Surrogate-model predictions for known or invented materials (not calculations).

Compound	Space group	System	Method	Remark	Result
rhombohedral AgScO2(0001)/rhombohedral CuAlO2(01-12) heterostructure	-	-	ML-r2SCAN+rVV10 with HSE06 band edges	-	VBO (AgScO2 − CuAlO2) 1.6 eV
Tb3Mn8Fe4Ni9O36	Im-3, #204	-	ML-DFT-HSE06	-	optical dielectric constant 6.8
CrVWO7	P-1	(10-1) surface	ML-r2SCAN+U	-	ionisation energy 7.1 eV
LiIn5S8	F-43m, #216	-	ML-DFT-r2SCAN	-	K0 68 GPa
Te in an hcp Co matrix (T = 500 K)	-	-	ML-DFT-r2SCAN	-	ΔG_seg (bulk → GB) -0.8 eV
MoCoGe	Pnma	-	ML-DFT-r2SCAN	-	room-temperature resistivity 98 μΩ·cm
amorphous 36.1Al2O3–14.3Nb2O5–28.6HfO2–21.1TiO2 (mol%)	-	-	ML-r2SCAN+rVV10	a learned potential made the glass	ΔE_form -3.3 eV atom⁻¹
K2SnTe5Pb3	Cm, #8	-	ML-r2SCAN+rVV10	-	K0 26 GPa